Properties predicted by machine learning (not first-principles results).

Formula & Space group & Functional & Hole density of states mass [m_e] \\
\hline
Sb$_{14}$H$_{18}$O$_{8}$ & P2$_{1}$ & ML-r2SCAN+rVV10 & 1.8 \\
Rb$_{3}$Li$_{2}$HgF$_{9}$ & C2 & ML-r²SCAN & 12 \\